Machine-learning estimates, not calculations

{"formula": "HfZrO4", "sg": "Pc", "case": "Na on Hf's site next to Sr on Hf's site, an ordered alloy", "xc": "ML-estimated HSE06", "remark": "shallow levels aren't counted", "(-3/-5) defect level below the bottom of the conduction band [eV]": 3.47}
{"formula": "c-Si", "case": "cobalt interstitial adjacent to the sodium interstitial (Co_{i}–Na_{i})", "xc": "ML-HSE06", "remark": "shallow levels aren't counted", "(+2/+1) defect level below the bottom of the conduction band [eV]": 0.43}
{"formula": "α-Al2O3", "sg": "R-3c, no. 167", "case": "calcium-on-aluminum substitution adjacent to an indium-on-aluminum substitution (Ca_{Al}–In_{Al})", "xc": "ML-HSE06", "remark": "shallow levels aren't counted", "(0/-1) defect level below the bottom of the conduction band [eV]": 7.02}
{"formula": "monoclinic ZrO2", "case": "selenium-on-oxygen substitution adjacent to a tantalum-on-zirconium substitution (Se_{O}–Ta_{Zr})", "xc": "surrogate HSE06", "remark": "shallow levels aren't counted", "(+5/+3) defect level below the bottom of the conduction band [eV]": 4.48}
{"formula": "monoclinic HfO2", "sg": "P21/c, no. 14", "case": "nitrogen-on-oxygen substitution adjacent to a phosphorus-on-oxygen substitution (N_{O}–P_{O})", "xc": "ML-predicted HSE06", "remark": "shallow levels aren't counted", "(+6/+4) defect level below the bottom of the conduction band [eV]": 4.29}
{"formula": "wurtzite AlN", "case": "iodine-on-nitrogen substitution adjacent to the sodium interstitial (I_{N}–Na_{i})", "xc": "estimated HSE06", "remark": "shallow levels aren't counted", "(+3/+1) defect level below the bottom of the conduction band [eV]": 1.9}
{"formula": "diamond-cubic Ge", "sg": "Fd-3m", "case": "O on Ge's site next to Sn on Ge's site", "xc": "ML-predicted HSE06", "remark": "shallow levels aren't counted", "(+1/0) defect level below the bottom of the conduction band [eV]": 0.47}
{"formula": "zincite (ZnO)", "case": "nickel-on-zinc substitution adjacent to the vanadium interstitial", "xc": "surrogate HSE06", "remark": "shallow levels aren't counted", "(+3/+2) defect level below the bottom of the conduction band [eV]": 1.43}
{"formula": "wurtzite GaN", "sg": "P63mc", "case": "La on Ga's site next to Mo on Ga's site", "xc": "ML-predicted HSE06", "remark": "shallow levels aren't counted", "(+2/+1) defect level below the bottom of the conduction band [eV]": 1.64}
{"formula": "InGaZnO4", "sg": "P2/m, no. 10", "case": "fluorine-on-oxygen substitution adjacent to a phosphorus-on-zinc substitution (F_{O}–P_{Zn}), an ordered alloy", "xc": "ML-HSE06", "remark": "shallow levels aren't counted", "(+3/+2) defect level below the bottom of the conduction band [eV]": 1.21}
{"formula": "α-quartz GeO2", "case": "barium-on-germanium substitution adjacent to the lithium interstitial (Ba_{Ge}–Li_{i})", "xc": "ML-estimated HSE06", "remark": "shallow levels aren't counted", "(0/-1) defect level below the bottom of the conduction band [eV]": 3.37}
{"formula": "cubic Y2O3", "sg": "Ia-3, no. 206", "case": "gallium-on-yttrium substitution adjacent to a nitrogen-on-oxygen substitution (Ga_{Y}–N_{O})", "xc": "estimated HSE06", "remark": "shallow levels aren't counted", "(0/-1) defect level below the bottom of the conduction band [eV]": 3.08}
{"formula": "cubic InP", "sg": "F-43m, no. 216", "case": "niobium-on-indium substitution adjacent to the cobalt interstitial (Nb_{In}–Co_{i})", "xc": "ML-predicted HSE06", "remark": "shallow levels aren't counted", "(+2/+1) defect level below the bottom of the conduction band [eV]": 0.81}
{"formula": "anatase TiO2", "case": "carbon interstitial adjacent to the hydrogen interstitial (C_{i}–H_{i})", "xc": "estimated HSE06", "remark": "shallow levels aren't counted", "(+1/0) defect level below the bottom of the conduction band [eV]": 0.18}
{"formula": "4H-SiC", "case": "magnesium-on-silicon substitution adjacent to the fluorine interstitial (Mg_{Si}–F_{i})", "xc": "ML-HSE06", "remark": "shallow levels aren't counted", "(0/-1) defect level below the bottom of the conduction band [eV]": 2.14}
{"formula": "β-Ga2O3", "case": "boron-on-gallium substitution adjacent to a magnesium-on-gallium substitution (B_{Ga}–Mg_{Ga})", "xc": "estimated HSE06", "remark": "shallow levels aren't counted", "(0/-1) defect level below the bottom of the conduction band [eV]": 3.02}